None of the values below was calculated or measured; each is a machine-learned estimate of what the named method would yield. Some random noise has been added.

The entry for a nearest-neighbor N_Ge–B_i pair in Ge records the surrogate HSE06 hybrid DFT complex binding energy (neutral pair from neutral constituents, energy released on pairing) as 3.7 eV.
The short answer is that the surrogate r²SCAN+rVV10 interfacial work of separation (both surfaces relaxed, impurity retained by the one that binds it more strongly) for Nb(110)/Mo2C(111) (ζ-Fe2N type) with Cl at an areal density of 7.1 nm^-2 between film and substrate (remark: this method has passed no lab check, and failed one on pairs that react) is about 0.9 J m-2.
The surrogate HSE06 hybrid DFT binding energy (positive if they attract) (between neutral defects) for the Ti-S pair (Ti_Ga–S_i) in CuAu-I ordered As2GaIn (P-4m2, No. 115, an ordered alloy) is 1.4 eV.
For a system consisting of Mn at an interstitial site located at the Si(110)/CuS2 (relaxed from COD 9000742) boundary (remark: an idealized interface), the surrogate r2SCAN meta-GGA energy of segregation (dopant at the optimal interface site minus dopant in the semiconductor) is -2.2 eV.
Estimated work of separation after relaxation for the Al(111)-on-VB(101) (CrB type) interface carrying 8.1e14 H atoms per square centimetre (remark: not checked against measurements) (surrogate r2SCAN meta-GGA): 1.34 J m-2.
Result for the complex formed by Ag on a lattice site and Cl in an interstitial position in silicon (Si), surrogate HSE06 hybrid DFT level, binding energy (positive if they attract) (between neutral defects): 1.53 eV.
If surrogate r2SCAN meta-GGA is used for Se occupying one Si site at the buried interface of ZrVSi (relaxed from COD 9008332)-covered SiGe(110) (remark: an idealized interface), the resulting dopant segregation energy (positive if the dopant prefers the semiconductor interior to every interface site) is -3.4 eV.
According to surrogate r2SCAN meta-GGA, the interface segregation energy (lowest-energy interface site minus semiconductor bulk site) for an interface between Ga and Ge(001) containing an interstitial Zr atom (remark: an idealized interface) equals about -2.48 eV.
Note on the phosphorus-antimony pair (P_O–Sb_O) in α-quartz GeO2: binding energy of the complex (neutral defects, positive means attraction) with surrogate HSE06 hybrid DFT is 0.8 eV.
What does surrogate HSE06 hybrid DFT give for the binding energy (drop in energy from two distant neutral defects to one neutral pair) of the Mo adatom as a nearest neighbour of an added Mn atom on top of the layer in ML MoS2? about 1.45 eV.
This section concerns a single Ni interstitial at an interface site in the NbB2/Si(110) stack (remark: an idealized interface), whose energy of segregation (dopant at the optimal interface site minus dopant in the semiconductor) in surrogate r2SCAN meta-GGA is -1.8 eV.
Within surrogate r²SCAN+rVV10, the film-substrate work of separation (including relaxation, with the impurity remaining on the surface where it is more stable) for the Ta(110)/Ti2N(111) (anti-rutile type) interface after the addition of Al at a coverage of 0.19 ML (remark: this method has passed no lab check, and failed one on pairs that react) comes to 3.5 J m-2.
